Machine-learning estimates, not calculations

3C-SiC, single O atom replacing C as a nearest neighbour of the Ge-on-Si substitution
functional: ML-HSE06
defect-pair binding energy for Ge_Si(0) + O_C(+1) → Ge_Si–O_C(+1): 0.26 eV

monoclinic HfO2, substitutional Re on the Hf site immediately neighbouring the H interstitial
functional: ML-estimated HSE06
binding energy with pair and constituents neutral: 1.87 eV

alpha-Al2O3 (space group R-3c), Ag on Al's site next to Se on O's site
functional: ML-predicted HSE06
binding energy at E_F = the conduction band's bottom: 0.54 eV